Task: estimate the ML-r2SCAN meta-GGA result for (ZnO)$_{0.4}$(GeO$_2$)$_{0.31}$(SnO$_2$)$_{0.29}$ glass (remark: a learned potential made the glass).
Answer: low-frequency dielectric constant 12.3

Q: What does ML-r2SCAN meta-GGA give for a (11-20)-oriented surface of Ga$_3$IrSr$_2$ (P6$_3$/mmc, hexagonal)?
A: The specific surface energy is 0.81 J/m^2.

Q: What does ML-r²SCAN+rVV10 with HSE06 band edges give for P4$_2$/nmc HfO$_2$(100) contacted by R-3m PdCoO$_2$(0001) (remark: this method failed a lab check)?
A: The Schottky barrier Φ$_n$ is 2.66 eV.

Q: What does ML-r²SCAN+rVV10 give for Fm-3m NbC(100)/P6$_3$mc InN(10-10) (remark: this method failed a lab check)?
A: The interfacial work of separation is 1.73 J/m^2.

Task: estimate the ML-r2SCAN meta-GGA result for the interface between CrTa and a-HfSiO$_4$ (remark: a learned potential made the glass; this method failed a lab check).
Answer: EWF 4.15 eV

Q: What does ML-r2SCAN meta-GGA give for La3Au4 (R-3)?
A: The K$_0$ is 72 GPa.

Q: What does ML-r2SCAN meta-GGA give for SrHf$_4$P$_6$O$_{24}$ (R-3, rhombohedral)?
A: The optical permittivity ε$_{opt}$ is 2.83.

Q: What does ML-r2SCAN meta-GGA give for a dilute Mo impurity in Sr (Im-3m, cubic)?
A: The enthalpy of solution from the pure element is 2.10 eV.